| formula | space group | system | functional | remark | result |
|---|---|---|---|---|---|
| amorphous Si<sub>24.4</sub>Ta<sub>7.3</sub>Y<sub>1.3</sub>O<sub>63</sub>N<sub>4</sub> | - | - | ML-r2SCAN meta-GGA | a learned potential made the glass | predicted electronic band gap taking tail states into account 3.29 eV |
| As3 B6 Hf20 Nb6 P3 Si2 | R3m, rhombohedral | - | ML-DFT (PBEsol) | - | E<sub>form</sub> -0.78 eV per atom |
| Nb2 O7 Sn2 | C2/c, monoclinic | (010) face | ML-r2SCAN+rVV10 | - | γ<sub>surf</sub> 0.58 J/m2 |
| As2 Cs2 Ga1 Na1 | Ibam, orthorhombic | - | ML-r2SCAN+rVV10 | without LO-TO splitting | highest phonon wavenumber at q = 0 (without LO–TO splitting) 225 cm^-1 |
| Ce2 O11 S4 | C2/c, monoclinic | - | ML-r2SCAN+U | - | G-modulus 25.3 GPa |
| SnSe monolayer supported on Ir(111) | - | - | ML-r2SCAN+rVV10 with HSE06 band edges | this method failed a lab check | E<sub>c</sub> − E<sub>F</sub> at the interface 0.77 eV |
| amorphous Si<sub>14.5</sub>Ba<sub>10.6</sub>B<sub>9.8</sub>La<sub>4.3</sub>O<sub>60.8</sub> | - | - | ML-r2SCAN+rVV10 | a learned potential made the glass | mass density ρ<sub>m</sub> 3.93 g/cm^3 |
| Ca1 S6 V3 | I4<sub>1</sub>/amd, tetragonal | (110) face | ML-r2SCAN+rVV10 | - | work function φ 5.13 eV |
| CuZn(110) on MoB2(01−12) (rhombohedral MoB2 structure) | - | - | ML-r2SCAN+rVV10 | this method failed a lab check | work of separation 3.03 J/m2 |
| C<sub>7</sub>H<sub>7</sub>KO<sub>6</sub>S | P-1, triclinic | (11-2) face | ML-r2SCAN+rVV10 | - | γ<sub>surf</sub> 0.21 J/m2 |
| Fe4 Mg1 O14 Th2 V2 | P-1, triclinic | - | ML-r2SCAN+U+rVV10 | - | E<sub>form</sub> -2.62 eV per atom |
| Pt<sub>2</sub>SbSe<sub>2</sub> (2L) | - | - | ML-r2SCAN+rVV10 | this method failed a lab check | work of separation 0.568 J/m2 |
| Ca3Zr2Sb3 | R-3 | - | ML-r2SCAN meta-GGA | - | bulk elastic modulus 51.8 GPa |
| Au2 Sb2 Tl1 | C2/m, monoclinic | (111) face | ML-r2SCAN+rVV10 | - | work function φ 4.27 eV |
| Ga2 Ni1 Ti2 | P4/mbm, tetragonal | - | ML-r2SCAN meta-GGA | - | Drude plasma energy ħΩ_p 2.12 eV |
| amorphous HfSiO<sub>4</sub> with a Ba<sub>3</sub>Co overlayer | - | - | ML-r2SCAN meta-GGA | a learned potential made the glass; this method failed a lab check | effective metal work function 3.61 eV |